Surrogate-model predictions

Formula  Theory  Separation work [J/m^2]
cubic Na(100)/cubic ScS(100) interface  surrogate r²SCAN+rVV10  0.4
cubic YbIn(111)/cubic YAg(110) interface  surrogate r²SCAN+rVV10  2.1